{"compound": "KO₂Sb", "space_group": "No. 15", "system": "T/K = 300", "method": "ML-DFT-r2SCAN", "phonon thermal conductivity parallel to c [W/m-K]": 4}
{"compound": "Ge₅Ir₄Ta", "space_group": "No. 123", "method": "ML-DFT-r2SCAN", "L* (CIELAB colour)": 76}
{"compound": "Ag5ZnP", "space_group": "P4/mmm", "method": "ML-DFT-r2SCAN", "resistivity–mean free path product along the worst axis [×10⁻¹⁶ Ω m²]": 13}
{"compound": "Ga₁₂Ir₂Mn₅Sr₆Zn₆", "space_group": "No. 65", "method": "ML-DFT-r2SCAN", "single-crystal elastic constant C33 [GPa]": 107}
{"compound": "CaOSeZn", "space_group": "No. 160", "method": "ML-r2SCAN shifted to the HSE06 gap", "Δn(589 nm)": 0.16}
{"compound": "Cl₃KLiRb", "space_group": "No. 11", "method": "ML-r2SCAN with spin–orbit coupling", "SOC-corrected r2SCAN band gap [eV]": 5.7}
{"compound": "yttrium monophosphide (YP)", "space_group": "No. 63", "method": "ML-DFT-r2SCAN", "specific heat at constant volume at 298 K [J g⁻¹ K⁻¹]": 0.38}
{"compound": "OSb₂Te₂", "space_group": "No. 166", "system": "Oᵢ center, at the allowed chemical potentials that minimize its formation energy", "method": "ML-r2SCAN+rVV10 with HSE06 band edges", "remark": "further charges may be stable", "formation energy E_f of the defect with charge -1 for a Fermi level at the top of the valence band [eV]": 1.8}